# Machine-learning estimates for materials that may not exist

With ML-DD-RSH-CAM, we obtain for a Zn self-interstitial (Zn_i) in zinc selenide (ZnSe) (F-43m, cubic) (remark: further charges may be stable) a trap level Et − Ev (+/0) of 2.61 eV.